Learned estimates of DFT results (not first-principles results).

amorphous Ge49Ga15Se36 was studied in ML-r2SCAN+D3 (remark: a learned potential made the glass), where its predicted gap without tail states equals 1.41 eV. amorphous As77Ta23 oxynitride with 12% N was studied in ML-DFT (r2SCAN) (remark: a learned potential made the glass), where its predicted gap with tail states equals 2.74 eV. non-crystalline Al–Ge–Ti–Sr–O (15.7 at.% Al, 11.2 at.% Ge, 6.3 at.% Ti, 4.1 at.% Sr and 62.7 at.% O) was studied in ML-hybrid DFT (HSE06) (remark: a learned potential made the glass), where its predicted gap with tail states equals 4.74 eV. Within ML-hybrid DFT (HSE06), non-crystalline GeSbTeSe (atomic ratio Ge:Sb:Te:Se = 21:10:41:28) (remark: a learned potential made the glass) is found to have a predicted gap without tail states of 1.54 eV. Within ML-hybrid DFT (HSE06), amorphous Sb21Se52S27 (remark: a learned potential made the glass) is found to have a predicted gap without tail states of 1.65 eV. non-crystalline Si–Al–Ta–O (24.8 at.% Si, 6.5 at.% Al, 2.7 at.% Ta and 66 at.% O) was studied in ML-DFT (r2SCAN) (remark: a learned potential made the glass), where its predicted gap with tail states equals 4.13 eV. amorphous Sb oxide was studied in ML-hybrid DFT (HSE06) (remark: a learned potential made the glass), where its predicted gap with tail states equals 3.37 eV. non-crystalline Si–Sc–Sr–O–N (24.9 at.% Si, 8.4 at.% Sc, 5 at.% Sr, 50.6 at.% O and 11.1 at.% N) was studied in ML-hybrid DFT (HSE06) (remark: a learned potential made the glass), where its predicted gap with tail states equals 4.61 eV. Within ML-hybrid DFT (HSE06), non-crystalline Si–La–Sc–O–N (25.4 at.% Si, 10.9 at.% La, 2.7 at.% Sc, 40.2 at.% O and 20.7 at.% N) (remark: a learned potential made the glass) is found to have a predicted gap with tail states of 4.34 eV. Within ML-r2SCAN+D3, non-crystalline SbTeSeS (atomic ratio Sb:Te:Se:S = 42:12:30:16) (remark: a learned potential made the glass) is found to have a predicted gap without tail states of 1.36 eV. Within ML-r2SCAN+D3, non-crystalline GeSbSe (atomic ratio Ge:Sb:Se = 12:28:60) (remark: a learned potential made the glass) is found to have a predicted gap without tail states of 1.61 eV. amorphous Al79Ti16Ge5 oxide was studied in ML-DFT (r2SCAN) (remark: a learned potential made the glass), where its predicted gap with tail states equals 3.23 eV. Within ML-DFT (r2SCAN), non-crystalline Si–Y–Ti–O (16.7 at.% Si, 12.8 at.% Y, 6 at.% Ti and 64.5 at.% O) (remark: a learned potential made the glass) is found to have a predicted gap with tail states of 3.39 eV. non-crystalline GeSiSe (atomic ratio Ge:Si:Se = 16:16:68) was studied in ML-r2SCAN+D3 (remark: a learned potential made the glass), where its predicted gap without tail states equals 1.92 eV. Within ML-r2SCAN+D3, non-crystalline GeSiAsS (atomic ratio Ge:Si:As:S = 7:5:56:32) (remark: a learned potential made the glass) is found to have a predicted gap without tail states of 1.61 eV. non-crystalline GeSiSeS (atomic ratio Ge:Si:Se:S = 10:6:33:51) was studied in ML-hybrid DFT (HSE06) (remark: a learned potential made the glass), where its predicted gap without tail states equals 2.81 eV.